To the reader: each result here is what a machine-learned model estimates the named functional would give, not a calculation or measurement. Some random noise has been added.

For a Ti–Ru defect pair (Ti_i–Ru_Ge) in α-Ge, the complex binding energy (energy released on pairing) for neutral defects expected from surrogate HSE06 is 2.05 eV.
For the Os(0001)-on-Pt-terminated PtCoO2(0001) interface carrying N at an areal density of 10.4 nm^-2 (remark: this method has passed no lab check, and failed one on pairs that react), surrogate r²SCAN+rVV10 gives the relaxed work of separation as 4.1 J/m^2.
Turning to the 1NN complex of the S adatom with an extra Cr atom on the monolayer in 1L-MoS2, the surrogate HSE06 pair binding energy (energy of the isolated neutral defects minus that of the neutral pair) amounts to 3.3 eV.
At the surrogate HSE06 level, the association energy for neutral defects (energy released on pairing) for the P-F pair (P(Ge)–F(i)) in zinc-blende GeSi (F-43m, No. 216, an ordered alloy) is about 1.5 eV.
If surrogate HSE06 is used for interstitial Ti attached to a cluster of three Zn substituted next to a vacancy in α-germanium, the resulting trap binding energy (last interstitial only, all species neutral, positive if trapped) is 1.77 eV.
For an O–B defect pair (O_i–B_i) in zinc blende CdTe (F-43m), the E_bind (positive means attraction) for neutral pair from neutral constituents expected from surrogate HSE06 is about 4.17 eV.
